compound	space group	system	functional	remark	result
Fe	Im$\bar{3}$m	magnesium dissolved at low concentration	ML-DFT (r2SCAN)	-	heat of solution from its element 1.2 eV
N$_{2}$O$_{4}$	P2$_{1}$/c	(10$\bar{1}$) slab, from the bulk band edges	ML-hybrid DFT (HSE06)	-	ionization energy 8.6 eV
C16H20BrN	P21	S on Br's site	ML-r2SCAN with HSE06 band edges	further charges may be stable	transition level above valence band (0/-1) 2.6 eV
InSbTe	R$\bar{3}$m	(0001) slab	an ML model of the study of adsorption in HSE06 (starting from r2SCAN's structures)	-	adsorption energy of CO by HSE06 0.0 eV
rhombohedral RbHoO$_{2}$ (10$\bar{1}$4) covered by fluorite CaF$_{2}$ (110)	-	-	ML-r2SCAN+rVV10	this method failed a lab check	work of separation 0.9 J/m²
La$_{2}$ZrAs$_{2}$	P4/mbm	-	ML-r2SCAN+rVV10	-	plasma frequency 2.2 eV
Li$_{2}$CdSiTe$_{2}$Se$_{2}$	Fmm2	F atom occupying a Se lattice site	ML-hybrid DFT (HSE06)	further charges may be stable	transition level above valence band (0/-1) 1.5 eV
Ba$_{6}$SnNb$_{4}$O$_{18}$	R$\bar{3}$m	-	ML-DFT (r2SCAN)	-	electronic permittivity by r2SCAN 4.5
a-Se$_{73}$Si$_{20}$Sn$_{7}$	-	-	ML-r2SCAN+rVV10	a learned potential made the glass	Young's modulus 13 GPa
SrRh2Sn4S6	Pbca	F on S's site, in the growth that favours it most	ML-r2SCAN with HSE06 band edges	further charges may be stable	formation energy with Fermi level in mid gap 1.2 eV
Sb$_{3}$Co	P4/mmm	(100) slab	ML-DFT (r2SCAN)	-	adsorption energy of S by r2SCAN -0.4 eV
ThTaGe	P4/nmm	-	ML-DFT (r2SCAN)	-	predicted band gap 0.0 eV